Provenance: each value below was estimated by a machine-learned model emulating the named method, and none was calculated or measured. Some random noise has been added.

Property: segregation energy per atom (most stable interface position minus a position inside the semiconductor); system: Al on the Si sublattice at the Sc3Si5 (AlB2 type with ordered vacancies)/Si(001) interface (remark: an idealized interface); surrogate r2SCAN value: -1.5 eV.
Surrogate r2SCAN interfacial work of separation for the Cu(001)/B-ended aluminium diboride-type TiB2(0001) stack with Cl impurities at 7.6e14 cm⁻² between the layers (remark: not checked against measurements): about 0.3 J/m2.
When the Ta-on-Ge substitution immediately neighbouring Se substituting for Ge in SiGe (F-43m) (remark: all defects neutral) is treated with surrogate HSE06, the binding energy is 0.92 eV.
The value we adopt for the surrogate HSE06 binding energy (neutral pair relative to its separate neutral parts, positive if bound) of substitutional C on the O site and the N interstitial side by side in monoclinic ZrO2 is 4.3 eV.
With exchange and correlation described by surrogate r2SCAN, the dopant segregation energy (positive if the dopant prefers the semiconductor interior to every interface site) for a single Sc interstitial in the interfacial region of Y3Si5/Ge(110) (remark: an idealized interface) is -2.41 eV.
With exchange and correlation described by surrogate r2SCAN, the bulk-to-interface segregation energy for an interstitial Fe atom in the interfacial region of TaB2 (AlB2 type)/SiGe(110) (remark: an idealized interface) is about -2.3 eV.
With the surrogate r2SCAN functional, the work of separation (relaxed separated slabs minus the joined interface, per unit area, with the impurity on its preferred side) for a layer of Rh(111) on a substrate of zabuyelite-type Li2CO3(001) with F at 1/3 monolayer coverage sandwiched between them (remark: not checked against measurements) works out to about 0.2 J/m².
As for interstitial W and a single As atom replacing O on neighbouring sites in Ga2O3 (C2/m), the binding energy (cost of moving the two defects far apart, all species neutral) with surrogate HSE06 comes out at about 2.4 eV.
Note that the surrogate r2SCAN interface segregation energy (lowest-energy interface site minus semiconductor bulk site) for substitutional N at an interface site in the Ag/Ge(001) stack (remark: an idealized interface) is -0.8 eV.
